Values estimated by a neural network (not calculations).

Crystal; Symmetry; Case; Functional; Ionisation energy [eV]
Al1 Cu1 S4 Zn2; Pc; (001) facet; ML-r2SCAN+rVV10; 5.6
MgSiAs2 (magnesium silicon arsenide); I-42d; (110) facet; ML-r2SCAN; 5.5
Al12 N24 Sc11 Tl1; Pm; (10-1) facet; ML-r2SCAN; 4.5
Gd2O2Se (gadolinium oxyselenide); P-3m1; (0001) facet; ML-r2SCAN; 4.7
B6 Li1 N1; Amm2; (010) facet; ML-r2SCAN+rVV10; 4.2
Ca3Se2Te; Cc; (010) surface; ML-r2SCAN+rVV10; 5.3
Mo1 O6 W1; P21; (10-2) facet; ML-r2SCAN+U; 8.5
O6 Ti1 Zr2; P321; (10-10) facet; ML-r2SCAN; 7.7
NaLaEuF6; P3; (10-10) surface; ML-r2SCAN; 2.3
Ge1 Mo1 O4; P2/c; (110) facet; ML-r2SCAN+U; 6.4
B6 Ni1 O18 Sr6 Ti1; R-3; (3-2-12) facet; ML-r2SCAN; 5.2
Be2 Sb2 Sr1; Pnma; (101) facet; ML-r2SCAN+rVV10; 3.6